Approximate values: calculated results with some random noise added.

The approximate HSE06 number for the E_bind (energy cost of separating the pair) for (F_O-Si_Ge)^{•} from F_O^{•} + Si_Ge^{×} of F on O's site next to Si on Ge's site in α-quartz GeO2 (P3121) is 0.03 eV.
Estimated E_bind (energy cost of separating the pair) for Fermi level in the middle of the gap for the complex formed by substitutional Au and substitutional Ge (Au_Si–Ge_Si) in diamond cubic silicon (approximate HSE06): about -0.2 eV.
Applied to the complex formed by a Ti substitutional on In and a Zn substitutional on In (Ti_In–Zn_In) in bixbyite indium(III) oxide (Ia-3), approximate r2SCAN gives the E_bind (energy cost of separating the pair) for (Ti_In-Zn_In)^{×} from Ti_In^{•} + Zn_In′ as 0.31 eV.
With approximate HSE06, the E_bind (energy cost of separating the pair) for (C_N-Ti_Al)^{×} from C_N′ + Ti_Al^{•} for the complex formed by a C substitutional on N and a Ti substitutional on Al (C_N–Ti_Al) in 2H-aluminum nitride is 1.31 eV.
Within the approximate r2SCAN approximation, the E_bind (energy cost of separating the pair) for (Mg_Si-S_O)′′ from Mg_Si′′ + S_O^{×} for Mg on Si's site next to S on O's site in alpha-quartz SiO2 (P3221) takes the value 1.53 eV.
The approximate r2SCAN value of the E_bind (energy cost of separating the pair) for (Ge_Si-V_C)^{•} from Ge_Si^{×} + V_C^{•} for the complex formed by a Ge substitutional on Si and a C monovacancy (Ge_Si–V_C) in 4H-silicon carbide (P6_3mc) is about 0.59 eV.
In the approximate HSE06 description of Ga on Si's site next to Ga on Si's site in α-quartz SiO2 (P3221) (remark: the host may rearrange around Ga_Si–Ga_Si(+1)), the E_bind (energy cost of separating the pair) for Fermi level at the valence band maximum is 0.79 eV.
Approximate HSE06 predicts the E_bind (energy cost of separating the pair) for (V_Ga-H_i)^{•} from V_Ga^{×} + H_i^{•} for a vacancy of Ga next to interstitial H in InGaZnO4 (P2/m, an ordered alloy) (remark: the host may rearrange around v_Ga–H_i(+1); the host may rearrange around v_Ga(0); v_Ga can rearrange into a lower defect) to be 1.31 eV.
For the complex formed by a F substitutional on O and a N substitutional on O (F_O–N_O) in tetragonal germania, approximate HSE06 gives the E_bind (energy cost of separating the pair) for Fermi level in the middle of the gap as about 0.37 eV.
The entry for the complex formed by a Mg substitutional on Hf and the H interstitial (Mg_Hf–H_i) in monoclinic hafnia (P2_1/c) (remark: the host may rearrange around Mg_Hf–H_i(+1)) records the approximate HSE06 E_bind (energy cost of separating the pair) for (Mg_Hf-H_i)^{•} from Mg_Hf^{×} + H_i^{•} as about 0.48 eV.
Note that the approximate r2SCAN E_bind (energy cost of separating the pair) for (N_O-V_Zn)′′ from N_O^{×} + V_Zn′′ for the complex formed by a N substitutional on O and a Zn monovacancy (N_O–V_Zn) in InGaZnO4 (IGZO) (P2/m, ordered alloy phase) (remark: N_O–v_Zn can rearrange into a lower defect) is 0.07 eV.
The approximate HSE06 number for the E_bind (energy cost of separating the pair) for Fermi level at the valence band maximum of the complex formed by a S monovacancy and the H interstitial (V_S–H_i) in 2H-molybdenum disulphide is about 1.2 eV.
When the complex formed by a F substitutional on O and a Zr substitutional on Sc (F_O–Zr_Sc) in cubic scandia (Ia-3) is treated with approximate HSE06, the E_bind (energy cost of separating the pair) for Fermi level at the conduction band minimum is 0.20 eV.
At the approximate PBE0 level, the E_bind (energy cost of separating the pair) for (Ga_Mg-Sc_Mg)′ from Ga_Mg′ + Sc_Mg^{×} for the complex formed by a Ga substitutional on Mg and a Sc substitutional on Mg (Ga_Mg–Sc_Mg) in rock-salt magnesium oxide is about 0.27 eV.
Going by approximate HSE06, the E_bind (energy cost of separating the pair) for Fermi level at the host's own trapped hole's level for the complex formed by a F substitutional on O and a N substitutional on O (F_O–N_O) in hexagonal lanthana (P-3m1) (remark: the host may rearrange around F_O–N_O(+6); F_O–N_O(+6) may not be converged; the host may rearrange around N_O(+7); N_O(+7) may not be converged) should be about -1.5 eV.
For the complex formed by substitutional Zn and the F interstitial (Zn_Si–F_i) in diamond cubic silicon (Fd-3m), we find the approximate HSE06 E_bind (energy cost of separating the pair) for (Zn_Si-F_i)^{×} from Zn_Si′ + F_i^{•} to be 1.4 eV.
